{"formula": "AcZr3B2N", "sg": "R3m, no. 160", "xc": "ML-DFT (PBEsol)", "ρ(300 K) [μΩ·cm]": 43.3}
{"formula": "Co(0001)/Si-terminated Ti3SiC2(0001) interface", "xc": "ML-r2SCAN+rVV10", "remark": "this method failed a lab check", "work of interfacial separation per unit area [J m-2]": 4.15}